According to ML-r2SCAN+rVV10, CsYCd₂Te₄ in Pc has a hole effective mass mp* of 0.71 m₀.
According to ML-r2SCAN+rVV10 with HSE06 band edges, rhombohedral KSmS₂(0001)/fluorite CaF₂(110), coincidence cell 2 (remark: 4f levels left out) has a valence band lineup (film measured from the substrate) of 4.71 eV.
At the ML-r2SCAN meta-GGA level, a dilute Ni solute in Ti in P63/mmc shows a solution energy relative to the elemental solute of 0.26 eV.
At the ML-r2SCAN meta-GGA level, Sc₂BiP in R32 shows a shear modulus G of 43.6 GPa.